Estimates, from a fitted model

For each compound: ML-estimated band gap energy [electron volts]; ML-estimated polycrystalline bulk modulus [GPa]; ML-estimated volume per atom [Å³]; ML-estimated formation enthalpy [eV/atom]; ML-estimated heat conductivity [W/(m K)]
VB0.5Mn0.5O3: 1.18 161 9.77 -2.52 4.42
HgS0.8Se0.2: 0.89 56 25.4 -0.23 0.70
Sr3GeI2O4: 4.30 47.9 22.2 -2.58 1.48
Cu2BiVO6 (Cmc21, No. 36): 1.90 66 12.77 -1.51 1.60
Rb2Al6SiNi4O16: 3.75 104 12.63 -2.64 3.54
RbIn(ClO3)4: 6.24 16.5 16.21 -0.49 1.31
Zn0.8Sr0.2Se: 2.54 52 24.0 -1.12 1.27
Sn3Os2 (Pbcn): 0.15 156 19.10 0.00 3.83